Machine-learning estimates for real and hypothetical materials (not first-principles results):

crystal; symmetry; theory; Poisson's coefficient ν
Ni₂HfGeO₆; R3; ML-r2SCAN+U; 0.30
ZnZr₃N; Cmcm; ML-r²SCAN; 0.25
Ag3CeP3O9N; P213; ML-r2SCAN+U; 0.36
MgMnV2O8; C2/m; ML-r2SCAN+U; 0.24
Sc₅Zn₄In; P4/mmm; ML-r²SCAN; 0.25
Hf₃Ga₂Sb; Cmcm; ML-r²SCAN; 0.26
YAl₂AsN; Cmcm; ML-r²SCAN; 0.28
ordered NbGaGe₀.₅Si₀.₅; P4mm; ML-r²SCAN; 0.24
Hf₃ScN; Pm3̄m; ML-r²SCAN; 0.28
YV₂B₆; P6/mmm; ML-r²SCAN; 0.14
Sc₂Mn₂Al₃GaAu₅; F4̄3m; ML-r²SCAN; 0.36
V₂WZr₈; C2/m; ML-r²SCAN; 0.33